Compound, Symmetry, Case, Functional, Remark, Result
orthorhombic Fe2GeNi8P3Sb, Pmm2, -, ML-r2SCAN meta-GGA, -, solar absorptance of an opaque sample 41.9 %
monoclinic Cu2O5, C2/c, -, ML-r2SCAN meta-GGA, -, product of resistivity and electron mean free path along the least favourable axis 88 ×10⁻¹⁶ Ω m²
tetragonal CoMg14O16Zn, P4/mmm, -, ML-r2SCAN+U, -, phonon contribution to the Helmholtz free energy (T = 200 K) 66.5 meV/atom
tetragonal Mg2Ti3Zn5, P-4m2, -, ML-r2SCAN meta-GGA, -, electrical resistivity times electron MFP 22.7 ×10⁻¹⁶ Ω m²
Y2IrRu2, Amm2, -, ML-r2SCAN meta-GGA, -, interband ε_2 at 2 eV 29.1
orthorhombic CdCs2I5, Fmm2, -, ML-r2SCAN+U+rVV10 shifted to the HSE06 gap, -, "linear absorption coefficient (direct transitions, 589 nm) 4.0 per μm"
In3GaS4, P21/m, -, ML-r2SCAN+rVV10, -, spacing of the two lowest CBs 0.28 eV
orthorhombic PdSiY2, Amm2, -, ML-r2SCAN meta-GGA, -, DOS at E_F with SOC 0.451 per eV per atom
rhombohedral MgS4Sb2, R-3m, -, ML-r2SCAN+rVV10, -, c-axis hole effective mass 0.60 mₑ
monoclinic Au2O12S2ScTlY6, C2, at 300 K, ML-r2SCAN meta-GGA, -, median lifetime of heat-carrying phonons 2.33 ps
tetragonal Cd4VZn3, I4/mmm, -, ML-r2SCAN meta-GGA, -, tensile modulus 78 GPa
NaInGeCl6, P312, -, ML-r2SCAN+rVV10, -, c-axis hole effective mass 1.35 mₑ
orthorhombic Fe7Ga3Hf2, Cmmm, -, ML-r2SCAN meta-GGA, -, mean interband ε″ (800–2500 nm) 43.8
TaSbO4, P-1, -, ML-r2SCAN with spin–orbit coupling, -, spin-splitting parameter α of the valence band 0.0000 eV Å
cubic CrRhZnZr, F-43m, -, ML-r2SCAN meta-GGA, -, Fermi-level density of states 0.092 per eV per atom
triclinic Au5Ca4Y, P-1, -, ML-r2SCAN meta-GGA, -, interband ε_2 at 1.5 eV 6.13
K3Mg2PaO6, C2/m, -, ML-r2SCAN meta-GGA, -, estimated SOC-corrected minimum direct gap 3.73 eV
tetragonal AgGa5S4Te4, P-42m, -, ML-r2SCAN shifted to the HSE06 gap, -, refractive index at 589 nm (E ⊥ c) 2.98
tetragonal AsAu2CaNi4, P4/mmm, -, ML-r2SCAN meta-GGA, -, Im(ε) at 633 nm 17.5
hexagonal CdK2O2, P-62m, -, ML-r2SCAN meta-GGA, -, volume per atom 19.6 Å^3/atom
triclinic BaO13Ti6, P-1, -, ML-r2SCAN+U, -, crystallographic density D_x 4.46 g/cc
CdNd2O4, C2/c, Ge on Nd's site, ML-HSE06 hybrid DFT, further charges may be stable; 4f levels left out, charge-state transition level (0/−) under the CBM 1.39 eV
orthorhombic DyTe3Y, Cmcm, -, ML-HSE06 hybrid DFT, 4f levels left out, estimated SOC-corrected minimum direct gap 0.81 eV
monoclinic F2O4SSr2, C2/c, at 300 K, ML-r2SCAN meta-GGA, -, cutoff frequency for 90% of the phonon heat transport 200 1/cm